amorphous niobium silicon zirconium oxide (Nb₀.₆₆Si₀.₁₈Zr₀.₁₆O₂.₃₃) was studied in ML-r2SCAN with HSE06's shift (remark: a learned potential made the glass; this method failed a lab check), where its estimated Tauc bandgap E_g equals 4.31 eV.
Within ML-r2SCAN+rVV10, a (100)-oriented surface of rocksalt calcium polonide is found to have a surface energy per unit area of 0.41 J m⁻².
a-P₂₀.₇Bi₁₃.₈O₅₁.₈N₁₃.₈ was studied in ML-DFT (r2SCAN) (remark: a learned potential made the glass), where its ε(0) equals 14.1.
Within ML-DFT (r2SCAN), AgCu3 in Pmmn is found to have a bulk resistivity at room temperature of 2.47 μΩ·cm.
orthorhombic SrPtTh₂ in Pmmm was studied in ML-PBEsol + spin-orbit coupling, where its bulk resistivity at room temperature equals 54 μΩ·cm.
a-Ge-S-Ga (35 at.% S and 23 at.% Ga, balance Ge) was studied in ML-r2SCAN+rVV10 (remark: a learned potential made the glass), where its density ρ equals 4.25 g/cm³.
Within ML-DFT (r2SCAN), triclinic C₁₀H₁₃NO₆ in P1 is found to have a total (electronic + ionic) dielectric constant of 4.04.
Ta on Ti's site in Ba3CaTi2O8 in P-3m1 was studied in ML-hybrid DFT (HSE06) (remark: further charges may be stable), where its (0/+) CTL above the VBM equals 4.93 eV.
Within ML-r2SCAN+rVV10, a-Te-Si-As (33 at.% Si and 8 at.% As, balance Te) (remark: a learned potential made the glass) is found to have a Young's modulus (Y) of 18.4 GPa.
Within ML-r2SCAN+U+rVV10 and HSE06, orthorhombic V₂Si₂O₈(OH)₂·H₂O in P2₁2₁2 is found to have an ion-clamped dielectric constant of 2.92.
Within ML-r2SCAN with HSE06's shift, amorphous Al83C17 oxynitride with 5% N (remark: a learned potential made the glass; this method failed a lab check) is found to have an estimated Tauc bandgap E_g of 5.50 eV.
Within ML-DFT (r2SCAN), monoclinic TmPt₃Si₂ in C2/m is found to have an E_form of -1.10 eV/atom.
cubic Mo₃Ge(100) on a rhombohedral ZnSnO₃(112̄0) substrate was studied in ML-r2SCAN+rVV10 with HSE06 band edges (remark: this method failed a lab check), where its φ_Bn equals -0.11 eV.
a-Te-Se-As (34 at.% Se and 25 at.% As, balance Te) was studied in ML-DFT (r2SCAN) (remark: a learned potential made the glass), where its ε(0) equals 20.6.
Within ML-DFT (r2SCAN), the RhSi/H-terminated diamond(001) metal-semiconductor junction is found to have a specific interface energy γ_i of 1.86 J m⁻².
Within ML-HSE06 + spin-orbit coupling, the Ge/Al₀.₆₈₇₅Ga₀.₃₁₂₅As₀.₈₁₂₅Sb₀.₁₈₇₅ interface, coherently strained to (001)-oriented GaAs (remark: this method failed a lab check) is found to have a valence-band offset (Ge minus Al₀.₆₈₇₅Ga₀.₃₁₂₅As₀.₈₁₂₅Sb₀.₁₈₇₅) of 0.67 eV.